# Predictions of a model fitted to DFT for known or invented materials

At the ML-r²SCAN and r²SCAN+rVV10 level, MgAlCl₄ [#1] shows a highest infrared-active longitudinal optical mode frequency of 530 cm⁻¹.
According to ML-r²SCAN+rVV10 and r²SCAN, W₃MoS₁₄ [#156] has a highest infrared-active longitudinal optical mode frequency of 545 cm⁻¹.
According to ML-r²SCAN+rVV10 and r²SCAN, IrPo₆Br₃ [#167] has a highest infrared-active longitudinal optical mode frequency of 168 cm⁻¹.
According to ML-r²SCAN, CdZn₂F₆ [#136] has a highest infrared-active longitudinal optical mode frequency of 496 cm⁻¹.
At the ML-r²SCAN level, AgCd₂FeO₄ [#121] shows a highest infrared-active longitudinal optical mode frequency of 642 cm⁻¹.
According to ML-r²SCAN, CsF [Fm-3m] has a highest infrared-active longitudinal optical mode frequency of 243 cm⁻¹.
According to ML-r²SCAN, NaHoTiO₄ [#129] has a highest infrared-active longitudinal optical mode frequency of 927 cm⁻¹.
According to ML-r²SCAN, Pr₂SnS₅ [#55] has a highest infrared-active longitudinal optical mode frequency of 331 cm⁻¹.
At the ML-r²SCAN and r²SCAN+rVV10 level, CsYSiS₄ [#19] shows a highest infrared-active longitudinal optical mode frequency of 585 cm⁻¹.
According to ML-r²SCAN+rVV10 and r²SCAN, CaLi₂SiTe₂Se₂ [#5] has a highest infrared-active longitudinal optical mode frequency of 449 cm⁻¹.
At the ML-r²SCAN level, CoPd₂S₆ [#43] shows a highest infrared-active longitudinal optical mode frequency of 447 cm⁻¹.
At the ML-r²SCAN level, NaAgFe₂S₄ [#82] shows a highest infrared-active longitudinal optical mode frequency of 392 cm⁻¹.
According to ML-r²SCAN, Sr₂La₃Si₃O₁₂F [#176] has a highest infrared-active longitudinal optical mode frequency of 1010 cm⁻¹.
At the ML-r²SCAN+U and HSE06 level, CaAlF₅ (calcium pentafluoroaluminate) [#15] shows a highest infrared-active longitudinal optical mode frequency of 787 cm⁻¹.
According to ML-r²SCAN, Ru₂HfGe [#225] has a highest infrared-active longitudinal optical mode frequency of 251 cm⁻¹.
According to ML-r²SCAN and r²SCAN+rVV10, YVCo₂Sb₂ [#31] has a highest infrared-active longitudinal optical mode frequency of 316 cm⁻¹.